ML estimates for possibly hypothetical materials (not calculations):

| Compound | Theory | Remark | E_v(first layer) - E_v(second layer) [eV] |
|---|---|---|---|
| InP/SiGe (Ge fraction 0.6875) grown on Si0.75Ge0.25(001) | ML-HSE06 + SOC | this method failed a lab check | -0.5 |
| In0.5625Al0.375Ga0.0625As/AlPSb (Sb fraction 0.625) grown on AlP(001) | ML-HSE06 + SOC | this method failed a lab check | -0.3 |
| SiGe (Ge fraction 0.9375)/SiGe (Ge fraction 0.65625) grown on Si(001) | ML-HSE06 + SOC | this method failed a lab check | 0.3 |
| In0.625Ga0.375As0.875P0.125/In0.8125Ga0.1875As0.875Sb0.125 grown on GaAs(001) | ML-HSE06 + SOC | this method failed a lab check | -0.3 |
| In0.125Al0.875As0.3125Sb0.6875/In0.3125Ga0.6875Sb on InAs(110) | ML-HSE06 + SOC | this method failed a lab check | -0.7 |
| AlAs0.8125Sb0.1875/MgS on GaAs(110) | ML-HSE06 + SOC | this method failed a lab check | 2.5 |
| InAs/AlInSb (Al fraction 0.3125) grown on InP(001) | ML-HSE06 + SOC | this method failed a lab check | -0.8 |
| Zn0.5625Mg0.4375Se0.0625Te0.9375/Hg0.3125Cd0.6875Se0.125Te0.875 grown on Hg0.625Zn0.375Te(001) | ML-HSE06 + SOC | this method failed a lab check | -0.4 |